Surrogate-model predictions for known or invented materials (not simulated directly)

Calculations on lithium on the cadmium site (Li_Cd) in LiCd₂AlTe₄ in No. 121 (defect formation energy minimized over growth conditions) with ML-r2SCAN+rVV10 with HSE06 band edges (remark: further charges may be stable) yield a formation energy with Fermi level in mid gap of 0.02 eV.